Machine-learning estimates, not calculations

| crystal | symmetry | case | method | remark | result |
|---|---|---|---|---|---|
| c-Si | - | nearest-neighbour pair of an extra Si atom between lattice sites and an extra Si atom between lattice sites | ML-estimated HSE06 | shallow levels aren't counted | energy of the +1/0 transition below the conduction band bottom 0.77 eV |
| rutile GeO2 | - | Fe at a Ge site paired with a Be interstitial | ML-HSE06 | - | binding energy at E_F = the conduction band's bottom 1.14 eV |
| bixbyite In2O3 | - | complex of a N_O substitution and a Ti_In substitution | ML-estimated HSE06 | shallow levels aren't counted | position of the +3/+2 level above the VBM 1.17 eV |
| θ-Al2O3 | C2/m | interstitial Be atom directly beside a single H interstitial | ML-HSE06 | shallow levels aren't counted | position of the +1/-1 level above the VBM 5.9 eV |
| polar orthorhombic HfO2 | - | W on Hf's site next to Y on Hf's site | ML-estimated HSE06 | - | binding energy (positive if they attract) (W_Hf(-4) + Y_Hf(-1) → W_Hf–Y_Hf(-5)) -0.35 eV |
| fcc Ni | - | vacancy-assisted Br on Ni sites (with V_Ni) | ML-estimated r2SCAN | - | long-range migration barrier 1.17 eV |
| anatase TiO2 | I41/amd | Ca_Ti-Ge_Ti pair | ML-HSE06 | - | binding energy of the pair in charge state 0 0.33 eV |
| wurtzite GaN | - | O on N's site next to interstitial Cl | ML-predicted HSE06 | - | binding energy, neutral complex from neutral partners 1.93 eV |
| HfZrO4 | Pc | nearest-neighbor pair of K on the Zr site and Cd in place of one Zr atom, an ordered alloy | ML-HSE06 | - | neutral complex dissociation energy 1.13 eV |
| A-type La₂O₃ | - | interstitial vanadium atom complexed with a substitutional N impurity at the O site | surrogate HSE06 hybrid DFT | - | binding energy (positive if they attract) (between neutral defects) 2.57 eV |
| monoclinic ZrO2 | - | extra Li atom between lattice sites paired with the K_i defect at nearest-neighbour distance | ML-HSE06 | - | binding energy of the neutral pair 0.6 eV |
| alpha-quartz SiO2 | - | C_O-O_i complex | ML-predicted HSE06 | - | binding energy (attraction positive) for C_O(0) + O_i(-1) → C_O–O_i(-1) 3.53 eV |